Rough figures, taken from calculations and perturbed at random

| crystal | symmetry | case | theory | remark | result |
|---|---|---|---|---|---|
| polar orthorhombic HfO2 | Pca21 | Zr–vacancy complex (Zr_Hf–Va_Hf) | approximate DFT-HSE06 | the host may rearrange around Zr_Hf–v_Hf(-1); Zr_Hf–v_Hf can rearrange into a lower defect; the host may rearrange around v_Hf(-1); v_Hf can rearrange into a lower defect | complex binding energy for (Zr_Hf–Va_Hf)^{-1} formed from Zr_Hf^{0} + Va_Hf^{-1} (isolated defects minus complex) 0.42 eV |
| theta-Al2O3 | - | Hf–Hf complex (Hf_Al–Hf_Al) | approximate DFT-HSE06 | the host may rearrange around Hf_Al–Hf_Al(-2) | complex binding energy for (Hf_Al–Hf_Al)^{-2} formed from Hf_Al^{-1} + Hf_Al^{-1} (isolated defects minus complex) 0.91 eV |